Estimates from a network trained on simulations for known or invented materials:

With ML-HSE06 hybrid DFT, we obtain for TlAlTe2 (space group I4/mcm) an electronic permittivity of 9.4.

Calculations on barium borate (100) (space group Aea2) with ML-r2SCAN meta-GGA yield a surface energy of 0.54 J/m2.

Calculations on Rh2Ge on AlSb(001) with ML-r2SCAN meta-GGA yield an interface energy of 0.10 J/m².

With an ML model of a dielectric-dependent hybrid with spin–orbit coupling, we obtain for NaSbO3/CaZrO3 grown on GdScO3(001) (remark: this method failed a lab check) an electron barrier from the first layer into the second of 3.47 eV.

Calculations on Y4CuAl2 (space group P21/m) with ML-r2SCAN meta-GGA yield a plasma frequency of 1.97 eV.

With ML-r2SCAN meta-GGA, we obtain for SbRuGe (110) (space group F-43m) a work function of 4.61 eV.

With ML-HSE06 with spin–orbit coupling, we obtain for GaAs0.8125P0.1875/Al0.375Ga0.625As0.25P0.75 grown on ZnSe(001) (remark: this method failed a lab check) an electron barrier from the first layer into the second of -0.04 eV.

With an ML model of the study of a defect (r2SCAN, against HSE06's band edges), we obtain for tin-site gallium (Ga_Sn) in In4Sn3O12 (space group P-1) (remark: further charges may be stable) a defect's formation energy in mid-gap, under the growth that favours it of 1.66 eV.

With ML-r2SCAN meta-GGA, we obtain for SrCa4Te5 (space group R3m) a hole mass of 0.74 m_e.

Calculations on bismuth-site tin (Sn_Bi) in Cs4CdBi2 (space group R-3m) with ML-HSE06 hybrid DFT (remark: further charges may be stable) yield a transition level above valence band (0/-1) of 0.88 eV.

Calculations on sodium metaaluminate (01-15) (space group R-3m) (from the bulk band edges) with ML-HSE06 hybrid DFT yield an ionization energy of 6.11 eV.

Calculations on LaCuZn11 (space group C2/m) with ML-r2SCAN meta-GGA yield a shear modulus of 52 GPa.

With ML-HSE06 with spin–orbit coupling, we obtain for Cd0.375Mg0.625S0.0625Te0.9375/MgS0.0625Te0.9375 grown on Cd0.125Mg0.875Te(001) (remark: this method failed a lab check) an electron barrier from the first layer into the second of 0.44 eV.

With ML-r2SCAN meta-GGA, we obtain for a film of Pb3V on amorphous ZrO2 (remark: a learned potential made the glass) a unrelaxed work of separation of 0.49 J/m².

With ML-r2SCAN meta-GGA, we obtain for a neutral gallium monovacancy (V_Ga) in NiPdGa2 (space group P21/m) (under gallium-rich conditions) a formation energy of 1.44 eV.

Calculations on BaMgAgSb2 (space group I-4m2) with ML-r2SCAN meta-GGA yield a shear modulus of 15.4 GPa.